# Estimates from a network trained on simulations (not calculations)

HfN (100)/ML MoS2 was studied in ML-r²SCAN+rVV10, where its work of adhesion W_adh for rigid separation equals 1.52 J/m².
Ag2AuF8 in C2/m was studied in ML-r2SCAN, where its shear modulus equals 12.6 GPa.
the La4Y3InNi2S3(10-17) surface in #166 was studied in ML-r²SCAN+rVV10, where its WF equals 2.92 eV.
Within ML-r2SCAN, Sr8MgAl2 in #71 is found to have a predicted band-gap energy of 0.00 eV.
Within ML-r2SCAN, Sc12Nb8GaBC16 in P4mm is found to have an E_f of -0.71 eV per atom.
Within ML-r²SCANh, Ca7PtSn8O24 in #99 is found to have an electronic part of the relative permittivity (εel) of 3.90.
GaSb with an amorphous Si0.7Sc0.3O1.85 overlayer was studied in ML-r²SCAN with hybrid band edges (remark: a learned potential made the glass; this method failed a lab check), where its CBO (Si0.7Sc0.3O1.85 relative to GaSb) equals 3.39 eV.
A neutral missing N atom in Ti3CdN in #221 (N-rich) was studied in ML-r2SCAN, where its formation energy equals 4.83 eV.
Within ML-r2SCAN, Co5RhPt4 in #123 is found to have a plasma frequency ωp of 6.16 eV.
Within ML-RPBE, the Cu4V(111) surface in #198 is found to have a ΔE_NH2* (RPBE) of -0.62 eV.
Within ML-r2SCAN, a-(SiO2)0.667(ZnO)0.292(B2O3)0.042 (remark: a learned potential made the glass) is found to have a zero-frequency dielectric constant of 5.45.
A substitutional Y impurity at the Ca site in Ca2PdO4 in #55 was studied in ML-HSE06 (remark: further charges may be stable), where its trap level Et − Ev (+/0) equals 1.71 eV.
A H interstitial defect in Li2W2O7 in #2 was studied in ML-r²SCAN with HSE06 band edges (remark: further charges may be stable), where its trap level Et − Ev (+/0) equals 3.66 eV.
Within ML-r²SCAN+rVV10 with HSE06 band edges, monolayer ZrSe2 on HfSiS (remark: this method failed a lab check) is found to have an n-type barrier height of 0.24 eV.
BaLaPt2Au2 in #164 was studied in ML-r2SCAN, where its bulk elastic modulus equals 79 GPa.
Within an ML model of a learned potential, a-(Al2O3)0.57(Ta2O5)0.43 is found to have a mass per unit volume of 5.24 g/cm^3.